HgMn(CO3)2 (R-3c) by ML-r²SCAN+U => bulk elastic modulus 92 GPa
LaCr2Al20 (Pnnm) by ML-r2SCAN => predicted energy gap 0.00 eV
Mo2Cr2C3 (Cmmm) by ML-HSE06 => predicted energy gap 0.00 eV
Sn2Ge2Sb5 (P-3m1) by ML-r²SCAN+rVV10 => predicted energy gap 0.00 eV
yttrium zirconium nitride (YZr₃N₄) (Pm3̄m, cubic), (100) face by ML-RPBE => RPBE adsorption energy of H₂O -0.63 eV
amorphous Zr₀.₅₂Sn₀.₃₉Al₀.₀₉O₁.₆₄₉N₀.₂₀₄ by ML-r²SCAN+rVV10 (remark: a learned potential made the glass) => formation energy E_f -2.69 eV per atom
amorphous Si₆Se₆₄Sb₃₀ by ML-HSE06 (remark: a learned potential made the glass) => predicted energy gap excluding band tails 1.72 eV
Zr-Ga-Al compound ZrGaAl₆ (Cmmm, orthorhombic), (511) face by ML-RPBE => E_ads(C) from RPBE 2.19 eV
titanium zinc silicide (TiZnSi₂) (P4/mmm, tetragonal) by ML-PBEsol => bulk elastic modulus 135 GPa
Ni5B3PSe (P4/mmm) by ML-r2SCAN => average linear thermal expansivity at T = 300 K 11.3 ppm/K
amorphous Ge₂₂Sb₇Ga₂₃Te₄₈ by ML-r²SCAN+D3 (remark: a learned potential made the glass) => energy of formation -0.11 eV per atom
sodium osmium hydride (Na₃OsH₇) (P4₂/mnm, tetragonal), (201) face by ML-r2SCAN => ionization energy 4.09 eV
ML InSe/Mo(110) interface by ML-r²SCAN+rVV10 => unrelaxed work of separation W_sep 4.13 J m⁻²
nickel germanide (Ni₂Ge) (Pnma, orthorhombic), Ge–Ni antisite pair, charge: 0 by ML-r2SCAN => formation energy of a close antisite pair 2.18 eV
MgAl2Se4 (P-42m) by ML-r²SCAN+rVV10 => hole effective mass 1.26 m₀
Nb6C5 on InAs(110) by ML-r2SCAN => areal energy density of the interface 1.21 J m⁻²
amorphous SiO₂/HfO₂ with a mixed-oxide dipole layer (75% Po, 25% Ca) by ML-r2SCAN (remark: a learned potential made the glass; this method failed a lab check; the HfO2 is largely crystalline) => ΔVth -0.871 V
potassium copper niobium selenide (KCu₂NbSe₄) (Ama2, orthorhombic), Cr_Cu center by ML-r²SCAN+rVV10 with HSE06 band edges (remark: further charges may be stable) => (+1/0) level relative to the valence band maximum 0.56 eV
strontium cadmium oxide (Sr₄Cd₄O₁₁) (Cmmm, orthorhombic), absolute temperature 300 K by ML-r²SCAN+U => isotopically pure κph 2.08 W/mK
Cd₃SbTe(112) (P1, triclinic) by ML-r2SCAN => surface formation energy 0.26 J m⁻²
amorphous 79P₂O₅–21La₂O₃ (mol%) by ML-r²SCAN+rVV10 (remark: a learned potential made the glass) => modulus of elasticity 52.2 GPa
Na(110) on top of Ta₂O₅(110) by ML-r²SCAN+rVV10 with HSE06 band edges => φBn 0.60 eV
ZrGa2 on Ga2AsP(001) by ML-r²SCAN with HSE06 band edges (remark: this method failed a lab check) => φBn 0.92 eV
ZnSe(110) grown on ZnPtF₆(011̄2), lattice match 2 by ML-r²SCAN+rVV10 with HSE06 band edges => valence band step from ZnPtF₆ to ZnSe 2.97 eV